All results below come from a machine-learned surrogate that estimates what the named method would give; none is a calculation or measurement. Some random noise has been added.

Density functional theory with estimated HSE puts the binding energy (> 0 is attractive) for neutral defects for Mn at an interstitial site next to Zr at an interstitial site (Mnᵢ–Zrᵢ) in cubic gallium arsenide at 1.85 eV.
The estimated HSE value of the binding energy of the complex (positive means attraction) for neutral defects for a nearest-neighbor Sc_In–Mn_i pair in cubic diindium trioxide is about 0.77 eV.
Modelling the In_{C}-Zr_{C} complex in C (Fd-3m, cubic) with estimated HSE, one finds that the association energy (> 0 is attractive) for neutral defects is 0.3 eV.
Result for interstitial O next to interstitial vanadium in rutile TiO2 (P42/mnm), estimated HSE level, binding energy (positive if they attract) (between neutral defects): 2.68 eV.
As for Br on As's site next to Zr on Ga's site in CuAu-I ordered InGaAs2 (P-4m2, an ordered alloy), the binding energy Eb (positive if bound) for neutral pair from neutral constituents with estimated HSE comes out at about 0.4 eV.
Method: estimated HSE; property: binding energy (positive if they attract) (between neutral defects); structure: a defect pair of a substitutional boron impurity at the germanium site and an interstitial chlorine atom (B_Ge–Clᵢ) in quartz-type germanium dioxide; value: 3.3 eV.
The estimated HSE functional places the association energy (positive if bound) for neutral defects for Cr on Al's site next to Ge on Al's site in theta-Al2O3 (C2/m) at 0.6 eV.
The estimated HSE value of the E$_{bind}$ (neutral pair from neutral constituents, energy cost of separating the pair) for interstitial B next to interstitial Li in 4H-SiC (P63mc) is 1.0 eV.
Our estimated HSE estimate of the binding energy of the complex for neutral pair from neutral constituents (positive if bound) for the Feᵢ–Tiᵢ pair in corundum (Al₂O₃) is about 0.0 eV.
Based on estimated HSE, the binding energy (positive if they attract) (between neutral defects) for a Se-on-S substitution paired with an As-on-S substitution in zinc-blende ZnS (F-43m) is estimated at about 0.6 eV.
For a system consisting of S$_{\mathrm{O}}$-Br$_{\mathrm{O}}$ in hexagonal lanthana, the estimated HSE binding energy for neutral pair from neutral constituents (energy released on pairing) is -1.12 eV.
For the complex binding energy (energy cost of separating the pair) for neutral defects for a Te_O-Be_La pair in A-La2O3, the estimated HSE value is 2.05 eV.
Property: E_bind (neutral defects, positive means attraction); system: a complex of an interstitial Mn atom and an interstitial vanadium atom in ferroelectric orthorhombic HfO2; estimated HSE value: 0.89 eV.
